Surrogate-model predictions

monoclinic HfO2, Nb on Hf's site next to interstitial Mn; estimated HSE06 (remark: shallow levels aren't counted); -1/-2 level, VBM-referenced 4.83 eV
hafnon, HfSiO4, Ga_Si-V_O complex; estimated HSE06; neutral binding energy 3.67 eV
CuAu-I ordered InGaAs2 (P-4m2), Na_Ga-V_In complex, an ordered alloy; ML-estimated HSE06; energy lowering upon pairing, Na_Ga(0) + v_In(-1) → Na_Ga–v_In(-1) 1.2 eV
BN (F-43m), first-neighbour pair formed by F substituting for N and S substituting for N; ML-estimated HSE06 (remark: shallow levels aren't counted); 0/-1 transition level relative to the CBM (downward) 0.98 eV
α-Al2O3, single Mo atom replacing Al as a nearest neighbour of substitutional B on the Al site; surrogate HSE06 (remark: shallow levels aren't counted); -2/-3 transition level relative to the CBM (downward) 0.58 eV
4H-SiC, Y on C's site next to interstitial O; ML-estimated HSE06; energy lowering upon pairing, Y_C(+2) + O_i(0) → Y_C–O_i(+2) 1.82 eV
cuprite Cu2O, one Be atom in an interstitial position and a single Cu interstitial on neighbouring sites; ML-HSE06 (remark: shallow levels aren't counted); ε(+2/+1) − E_V 0.25 eV
bixbyite In2O3 (Ia-3), Be_In-Ga_In pair; ML-HSE06 (remark: shallow levels aren't counted); +1/0 ionization level above the VBM 0.96 eV
wurtzite BeO, interstitial S atom in the -2 charge state; ML-r2SCAN; migration barrier 2.33 eV
zinc-blende InP, H interstitial immediately neighbouring one Sc atom in place of a host In atom; ML-HSE06; binding energy (Fermi level at the conduction band's bottom) 0.25 eV
crystalline InGaZnO4, with Ga and Zn ordered in rows, Be on In's site next to Li on In's site; surrogate HSE06 (remark: shallow levels aren't counted); transition level above valence band (-2/-3) 1.83 eV
wurtzite GaN (P63mc), I replacing a N atom paired with Mo in place of one Ga atom; estimated HSE06 (remark: shallow levels aren't counted); transition level above valence band (+3/+2) 1.25 eV